# Machine-learning estimates

[ML-r²SCAN] Sn3Ac7O20 (space group C2/c, monoclinic), neutral O vacancy: net magnetic moment of the vacancy supercell relative to the pristine supercell = -0.112 μB
[ML-r²SCAN] Lu2PdZn (space group Fm-3m, cubic), neutral Zn vacancy: net magnetic moment of the vacancy supercell relative to the pristine supercell = 0.001 μB
[ML-r²SCAN+U] Li3Mn2TaO6 (space group Fddd, orthorhombic), neutral O vacancy: net magnetic moment of the vacancy supercell relative to the pristine supercell = 0.002 μB
[ML-r²SCAN+rVV10] LaTaBi2 (space group P4/nmm), neutral La vacancy: net magnetic moment of the vacancy supercell relative to the pristine supercell = 0.003 μB
[ML-r²SCAN] Y3ThN4 (space group Pm-3m, cubic), neutral N vacancy: net magnetic moment of the vacancy supercell relative to the pristine supercell = 0.003 μB
[ML-r²SCAN] ScSbI (space group P21/m, monoclinic), neutral Sc vacancy: net magnetic moment of the vacancy supercell relative to the pristine supercell = -0.001 μB
[ML-r²SCAN] Y2Co2C3 (space group P-4m2, tetragonal), neutral Y vacancy: net magnetic moment of the vacancy supercell relative to the pristine supercell = 0.020 μB
[ML-r²SCAN+rVV10] Na4AlS3 (space group C2/m, monoclinic), neutral S vacancy: net magnetic moment of the vacancy supercell relative to the pristine supercell = -0.004 μB
[ML-r²SCAN+rVV10] ScAsSe (space group P4/nmm, tetragonal), neutral As vacancy: net magnetic moment of the vacancy supercell relative to the pristine supercell = -0.003 μB
[ML-r²SCAN] NbNiGe (space group Pnma, orthorhombic), neutral Ni vacancy: net magnetic moment of the vacancy supercell relative to the pristine supercell = 0.000 μB
[ML-r²SCAN] SiP4NO9 (space group Cmc21, orthorhombic), neutral N vacancy: net magnetic moment of the vacancy supercell relative to the pristine supercell = 1.075 μB
[ML-r²SCAN] ZnTa2N4 (space group I-42d), neutral Zn vacancy: net magnetic moment of the vacancy supercell relative to the pristine supercell = 0.068 μB
[ML-r²SCAN] Be4Mo6O15 (space group Fmm2), neutral O vacancy: net magnetic moment of the vacancy supercell relative to the pristine supercell = 0.007 μB
[ML-r²SCAN] thallium arsenic selenide (space group R3m, rhombohedral), neutral Se vacancy: net magnetic moment of the vacancy supercell relative to the pristine supercell = 0.002 μB
[ML-r²SCAN+rVV10] In3SbO6 (space group P21/m, monoclinic), neutral O vacancy: net magnetic moment of the vacancy supercell relative to the pristine supercell = -0.001 μB
[ML-r²SCAN] FeB3N (space group P21/c, monoclinic), neutral N vacancy: net magnetic moment of the vacancy supercell relative to the pristine supercell = 0.021 μB
[ML-r²SCAN] MnAu2 (space group I4/mmm, tetragonal), neutral Mn vacancy: net magnetic moment of the vacancy supercell relative to the pristine supercell = -3.844 μB
[ML-r²SCAN+rVV10] NiAu2PtSe4 (space group P-42m, tetragonal), neutral Ni vacancy: net magnetic moment of the vacancy supercell relative to the pristine supercell = 0.007 μB
[ML-r²SCAN] TiNiPt2 (space group Cmcm), neutral Ni vacancy: net magnetic moment of the vacancy supercell relative to the pristine supercell = 0.000 μB
[ML-r²SCAN] NdTl9V3In5B6O30 (space group P-3, trigonal), neutral O vacancy (remark: 4f moments left out): net magnetic moment of the vacancy supercell relative to the pristine supercell = 0.003 μB
[ML-r²SCAN+U] CoSnNbO6 (space group P-31c, trigonal), neutral O vacancy: net magnetic moment of the vacancy supercell relative to the pristine supercell = -0.002 μB
[ML-r²SCAN+U] Ni2Sc2O5 (space group P-3), neutral O vacancy: net magnetic moment of the vacancy supercell relative to the pristine supercell = -0.001 μB
[ML-r²SCAN+rVV10] HfTeS (space group P3m1, trigonal), neutral S vacancy: net magnetic moment of the vacancy supercell relative to the pristine supercell = 0.003 μB
[ML-r²SCAN+U] Rb3Ni2PaO6 (space group C2/m), neutral O vacancy: net magnetic moment of the vacancy supercell relative to the pristine supercell = -0.002 μB
[ML-r²SCAN] NbHf5N6 (space group C2/m, monoclinic), neutral N vacancy: net magnetic moment of the vacancy supercell relative to the pristine supercell = 0.003 μB
[ML-r²SCANh] Zn3MoN4 (space group P-43m, cubic), neutral N vacancy: net magnetic moment of the vacancy supercell relative to the pristine supercell = 0.964 μB
[ML-r²SCAN] V9Cr3Ga3Mo (space group R3m, rhombohedral), neutral Ga vacancy: net magnetic moment of the vacancy supercell relative to the pristine supercell = 0.001 μB
[ML-r²SCAN] KErMo2O8 (space group C2/c, monoclinic), neutral O vacancy (remark: 4f moments left out): net magnetic moment of the vacancy supercell relative to the pristine supercell = 0.008 μB
[ML-HSE06+D3] Mg2Ag5Hg3P5S20 (space group P42/m, tetragonal), neutral S vacancy: net magnetic moment of the vacancy supercell relative to the pristine supercell = 0.002 μB
[ML-r²SCAN] Ni3SN (space group Pm-3m, cubic), neutral N vacancy: net magnetic moment of the vacancy supercell relative to the pristine supercell = 0.001 μB
[ML-r²SCAN+U] calcium manganese oxide (space group R-3m, rhombohedral), neutral O vacancy: net magnetic moment of the vacancy supercell relative to the pristine supercell = 0.003 μB
[ML-r²SCAN+rVV10] Ag2TlZnTeO3 (space group Cm), neutral Ag vacancy: net magnetic moment of the vacancy supercell relative to the pristine supercell = 0.002 μB